Machine-learning estimates for possibly hypothetical materials (not calculations)

Compound	Symmetry	Case	Method	Remark	Result
Hf3Fe6NiRh6	P42/mnm	-	ML-DFT (r2SCAN)	-	plasma frequency ωp 3.24 eV
R3m BaTiO3(11-20) on Fm-3m PbTe(111)	-	-	ML-r2SCAN+rVV10 with HSE06 band edges	-	barrier height for holes going from the film to the substrate -3.00 eV
lead (111) on a lithium oxide (111) (antifluorite structure) substrate	-	-	ML-r2SCAN+rVV10 with HSE06 band edges	-	electron injection barrier 4.98 eV
a-Ag11Si42Te39Se8 (at.%)	-	-	ML-r2SCAN with HSE06's shift	a learned potential made the glass; this method failed a lab check	predicted Tauc gap 0.78 eV
Au3Fe(NO2)4(NO3)16	P-1	(10-2) surface	ML-r2SCAN+rVV10	-	IP 7.84 eV
Ba3Ga3NbSi2O14	P321	neutral Ga vacancy, Ga-rich	ML-DFT (r2SCAN)	-	E_f 9.14 eV
AlGaSn3O5F2	P4/nmm	-	ML-DD-RSH-CAM with spin-orbit coupling	-	predicted band gap 3.21 eV
Tl2SeO	P4/mbm	-	ML-HSE06+D3	-	ΔEf -0.45 eV per atom
a-In54Se28S18 (at.%)	-	-	ML-r2SCAN with HSE06's shift	a learned potential made the glass; this method failed a lab check	predicted Tauc gap 0.65 eV
CsLi2Cl3	Cmcm	-	ML-hybrid DFT (HSE06)	-	predicted band gap 6.92 eV
R-3c AlF3(01-12) on P21/c MoS2(010)	-	-	ML-r2SCAN+rVV10	this method failed a lab check	work of separation W_sep 0.31 J/m2
film of pentavanadium trisilicide on H-terminated diamond (100)	-	-	ML-r2SCAN with HSE06 band edges	this method failed a lab check	electron injection barrier 4.91 eV